Estimates, from a fitted model

For each compound: ML-estimated resistivity [μΩ cm]; ML-estimated temperature of fusion [kelvin]; ML-estimated bulk modulus K [GPa]
Zn<sub>2</sub>Pt | 10.7 1234 130
Sr<sub>0.06</sub>Ca<sub>0.94</sub>RuO<sub>3</sub> | 221 1825 180
Tb<sub>2</sub>V<sub>5</sub>Ge<sub>6</sub> | 123 1757 130
Na(NiTe)<sub>2</sub> | 140 1079 39
Ta<sub>2</sub>Hf | 51 2577 150
Ga<sub>2</sub>Pd | 14.8 976 110
Co<sub>2</sub>HPt | 27.2 1257 220
Li<sub>2</sub>GeNi | 16.4 1136 74
LaGeAl<sub>3</sub> | 33.6 1405 78
Ni2In-type Fe<sub>2</sub>Ge | 134 1240 150
Sc<sub>2</sub>CN | 51 2593 180
Hf<sub>3</sub>In<sub>7</sub> | 50 1356 90
Ti<sub>8</sub>C<sub>7</sub> | 30.6 3240 240
LaGa5 (Imma) | 40.7 1025 73
CuAs2Pd2 | 43.5 1012 120
LiIr0.4Ni0.6 | 12.2 1116 110
Ba<sub>3</sub>Mg<sub>4</sub>Al<sub>4</sub>Cd<sub>2</sub>Pt<sub>8</sub> | 35.4 1475 100
Hf<sub>3</sub>GeC<sub>2</sub> (No. 194) | 31.9 2921 200
TaCd<sub>2</sub> | 38.3 1345 120
Ti<sub>2</sub>SeN (No. 194) | 75 2359 170
Hf<sub>3</sub>Mg<sub>3</sub>Ti<sub>3</sub>Cr<sub>6</sub>B<sub>11</sub> | 45.2 2214 190
SrNi<sub>2</sub>B<sub>2</sub>C (No. 139) | 30.0 1744 150
Ca<sub>2</sub>Al<sub>20</sub>In | 21.2 958 69
Y<sub>2</sub>VGa | 127 1441 68